Machine-learning estimates, not calculations

P-4m2 InGaSb2(100) [zincblende (110)] on Pm-3m ScF3(110) by ML-r2SCAN+rVV10 → work of separation 0.4 J/m²